Surrogate-model predictions

{"formula": "tetragonal TiGa3 (101)/wurtzite-derived Zn2PN3 (100)", "xc": "ML-r2SCAN+rVV10", "remark": "this method failed a lab check: work of separation", "interface separation energy [J/m^2]": 1.69}
{"formula": "hexagonal ScB2 (10-11)/tetragonal Ta2Se (001)", "xc": "ML-r2SCAN+rVV10", "interface separation energy [J/m^2]": 0.89}
{"formula": "trigonal Sc2C (0001)/cubic TiIr3 (100)", "xc": "ML-r2SCAN+rVV10", "interface separation energy [J/m^2]": 4.55}
{"formula": "hexagonal Na3Sb (10-10)/cubic BeS (110)", "xc": "ML-r2SCAN+rVV10", "interface separation energy [J/m^2]": 0.43}
{"formula": "Pm-3m Ti3AlC(100) on I-4 ZnAl2Te4(100)", "xc": "ML-r2SCAN+rVV10", "remark": "this method failed a lab check: work of separation", "interface separation energy [J/m^2]": 1.55}
{"formula": "tetragonal Na3PaF8 (110)/cubic LiBr (110)", "xc": "ML-r2SCAN+rVV10", "interface separation energy [J/m^2]": 0.3}
{"formula": "hexagonal Cr2AlC (10-10)/cubic TiC (100)", "xc": "ML-r2SCAN+rVV10", "interface separation energy [J/m^2]": 1.81}
{"formula": "rhombohedral Ni3C (11-23)/cubic C (100)", "xc": "ML-r2SCAN+rVV10", "remark": "this method failed a lab check: work of separation", "interface separation energy [J/m^2]": 4.22}
{"formula": "tetragonal CoSn2 (110)/tetragonal Hf3Te2 (001)", "xc": "ML-r2SCAN+rVV10", "interface separation energy [J/m^2]": 0.43}
{"formula": "P-6m2 ZrTe(10-10) on Pna21 BiInO3(110)", "xc": "ML-r2SCAN+rVV10", "remark": "this method failed a lab check: work of separation", "interface separation energy [J/m^2]": 0.41}
{"formula": "hexagonal Ru (10-11)/cubic ZrMo2 (100)", "xc": "ML-r2SCAN+rVV10", "interface separation energy [J/m^2]": 5.14}
{"formula": "Cu3Au-type HfIr3 (111)/trigonal MgCl2 (0001)", "xc": "ML-r2SCAN+rVV10", "remark": "this method failed a lab check: work of separation", "interface separation energy [J/m^2]": 0.39}
{"formula": "cubic TiN (100)/1T-PtTe2 (0001)", "xc": "ML-r2SCAN+rVV10", "interface separation energy [J/m^2]": 0.77}
{"formula": "tetragonal Mo2N (001)/cubic ScSb (100)", "xc": "ML-r2SCAN+rVV10", "interface separation energy [J/m^2]": 2.81}
{"formula": "interface between Ag (001) and W2C (101)", "xc": "ML-r2SCAN+rVV10", "remark": "this method has passed no lab check, and failed one on pairs that react", "work of interfacial separation per unit area [J/m^2]": 2.63}
{"formula": "hexagonal Nb2AlC (10-10)/delafossite PtCoO2 (11-20)", "xc": "ML-r2SCAN+rVV10", "interface separation energy [J/m^2]": 2.44}